Surrogate-model predictions

hexagonal AlN in P63mc, interstitial B diffusion, wurtzite, q = +1; surrogate DFT-r2SCAN; migration barrier 1.28 eV
rhombohedral YOF in R-3m, interstitial Fe diffusion, rhombohedral, q = 0; ML-estimated DFT-r2SCAN; migration barrier 1.87 eV
cubic Ir in Fm-3m, diffusion of Ir-site Ge via Ir vacancies, fcc; estimated DFT-r2SCAN; migration barrier 2.14 eV
hexagonal WS2 in P63/mmc, interstitial Cr diffusion, bulk 2H, q = +2; ML-estimated DFT-HSE06; migration barrier 1.02 eV
cubic C in Fd-3m, diffusion of C-site Ru via C vacancies, diamond-cubic, q = 0; ML-DFT-r2SCAN; migration barrier 8.01 eV
monoclinic InGaZnO4 in P2/m, interstitial Ar diffusion, ordered crystalline, q = 0; ML-predicted DFT-r2SCAN; migration barrier 1.03 eV
SrTiO3 in I4/mcm, As migration by the vacancy mechanism, tetragonal, on O's site, paired with a vacancy of O, charge +1; surrogate DFT-r2SCAN; migration barrier 1.36 eV
Ga2O3 in C2/m, vanadium migration by the interstitial mechanism, β-phase, charge +1; ML-DFT-r2SCAN; migration barrier 0.72 eV